Neural-network predictions for real and hypothetical materials

[ML-r²SCAN+rVV10 shifted to the HSE06 gap] Ba₂SbI (R3̄m, No. 166): refractive index at 589 nm = 2.9